A fitted model's guesses.

CdSe0.1875Te0.8125/MgSe on InP(110) by ML-HSE06 with spin–orbit coupling (remark: this method failed a lab check) => valence band discontinuity ΔE$_{v}$ (positive if higher in the first layer) 2.0 eV
K$_{5}$NaSr$_{3}$As$_{2}$P$_{2}$ (P$\bar{1}$, No. 2) by ML-r2SCAN+rVV10 => effective hole mass 4 mₑ
MgIr$_{2}$ on top of Si(111) by ML-r2SCAN with HSE06 band edges (remark: this method failed a lab check) => n-type Schottky barrier 0.6 eV
interface between a-Zn$_{0.9}$La$_{0.1}$O$_{1.05}$ and GaN by ML-r2SCAN with hybrid band edges (remark: a learned potential made the glass; this method failed a lab check) => conduction band discontinuity (insulator minus the semiconductor) -0.5 eV
rhombohedral NiS(10$\bar{1}$1)/monoclinic SrSiO$_{3}$(11$\bar{1}$) interface by ML-r2SCAN+rVV10 (remark: this method failed a lab check) => separation work 0.6 J m⁻²
a-(Al$_{2}$O$_{3}$)$_{0.361}$(SiO$_{2}$)$_{0.306}$(ZnO)$_{0.306}$(La$_{2}$O$_{3}$)$_{0.028}$ by ML-r2SCAN with HSE06's shift (remark: a learned potential made the glass; this method failed a lab check) => predicted E$_{g}$ (Tauc) 5.1 eV
Be$_{3}$PtP (Pm$\bar{3}$m, No. 221), Be/Pt site exchange, charge: 0 by ML-r2SCAN => ΔE for site exchange of a nearby atom pair 1.0 eV
Tl2PdI2Cl4 (C2/m) by ML-HSE06 => predicted E$_{gap}$ 1.1 eV
Ta12WO33 (C2) by ML-r2SCAN => average electron effective mass 1.0 mₑ
NiAs on top of Ga$_{2}$AsP(001) by ML-r2SCAN => interface energy 1.0 J m⁻²
LaPd$_{2}$B$_{2}$C (I4/mmm, No. 139) by ML-r2SCAN => ΔE$_{f}$ -0.6 eV/atom
W$_{5}$ReSi$_{12}$ (110) (Cmme, No. 67) by ML-RPBE => DFT (RPBE) adsorption energy for H* -0.3 eV
Cu$_{5}$GaSe$_{6}$ (100) (Fmm2, No. 42) by ML-r2SCAN+rVV10 => surface energy per unit area 0.6 J m⁻²
KYOF$_{3}$ (Pbam, No. 55) by ML-r2SCAN+U => incompressibility 56 GPa
Y$_{5}$Ir$_{2}$Ag (101) (I4/mcm, No. 140) by ML-r2SCAN => workfunction 3.0 eV
Y$_{2}$H$_{12}$C$_{14}$O$_{5}$ (P2$_{1}$/c, No. 14) by ML-r2SCAN => incompressibility 37 GPa
largely disordered Al$_{3}$Pt deposited on a-HfO$_{2}$, interfacial oxygen 7 nm⁻² by ML-r2SCAN (remark: a learned potential made the glass) => ideal work of separation with unrelaxed surfaces 3.4 J m⁻²
HfV$_{2}$MoZn$_{2}$C$_{2}$ (P3m1, No. 156) by ML-r2SCAN => ΔE$_{f}$ -0.4 eV/atom
LaCuSi (I4$_{1}$md, No. 109), neutral copper vacancy (V$_{Cu}$), Cu-rich conditions by ML-r2SCAN => formation energy E$_{f}$ 0.9 eV
PaHTeSe (R3m, No. 160), hydrogen vacancy (V$_{H}$), growth conditions most conducive to defect formation by ML-r2SCAN+rVV10 with HSE06 band edges (remark: further charges may be stable) => formation energy (E$_{F}$ = E$_{g}$/2) 0.5 eV
Cs$_{2}$K$_{3}$Cl (11$\bar{2}$1) (P$\bar{3}$m1, No. 164) by ML-r2SCAN+rVV10 => surface energy per unit area 0.1 J m⁻²
CaGe2 on 3C-SiC(110) by ML-r2SCAN with HSE06 band edges (remark: this method failed a lab check) => n-type Schottky barrier 0.7 eV
Zr$_{4}$RuAu$_{10}$O$_{12}$ (R3m, No. 160) by ML-r2SCAN => plasma frequency ω$_{p}$ 1.9 eV
Al(Mo) alloy at 400 K by ML-r2SCAN => free energy of grain boundary segregation -0.4 eV
HfPd$_{2}$Cu (Pmmn, No. 59) by ML-r2SCAN => predicted E$_{gap}$ 0.0 eV
amorphous Sb34Ga14Si8Se44 by ML-r2SCAN+D3 (remark: a learned potential made the glass) => formation energy per atom -0.2 eV/atom
K3RbAg2P2 (Pm) by ML-r2SCAN+rVV10 => ΔE$_{f}$ -0.4 eV/atom
KTaSiO$_{5}$ (C2/c, No. 15), fluorine-on-oxygen substitution (F$_{O}$) by ML-r2SCAN with HSE06 band edges (remark: further charges may be stable) => transition level ε(+1/0) measured from the VBM 4.7 eV
ScTiZn$_{6}$ (21$\bar{3}$1) (P$\bar{6}$m2, No. 187) by ML-r2SCAN => surface energy per unit area 1.4 J m⁻²
Sc$_{24}$Ta$_{8}$Zn$_{3}$Ir (I$\bar{4}$, No. 82) by ML-r2SCAN+rVV10 => shear modulus μ 35 GPa
Mn₄YSe₈ (No. 166) by ML-PBEsol => ΔE$_{f}$ -0.6 eV/atom
crystalline W$_{3}$Pt deposited on a-ZrO$_{2}$ by ML-r2SCAN (remark: a learned potential made the glass) => ideal work of separation with unrelaxed surfaces 3.2 J m⁻²